compound & space group & case & theory & remark & result \\
\hline
Hg2CdZnS4 & I-42m & Li on Zn's site, in the growth that favours it most & ML-r²SCAN with HSE06 band edges & further charges may be stable & defect formation energy at mid-gap 0.34 eV \\
Al(111) on B-ended MgB2(0001) (aluminium diboride structure) & - & - & ML-r²SCAN+rVV10 & this method failed a lab check & work of separation (WoS) 3.71 J m-2 \\
a-Te$_{0.63}$Se$_{0.21}$Ga$_{0.12}$Ge$_{0.04}$ & - & - & ML-r²SCAN+D3 & a learned potential made the glass & energy of formation per atom -0.08 eV/atom \\
trigonal Hg$_2$Zr$_2$Te$_4$IBr$_3$ & #164 & - & ML-r²SCAN+rVV10 & - & modulus of rigidity 11.1 GPa \\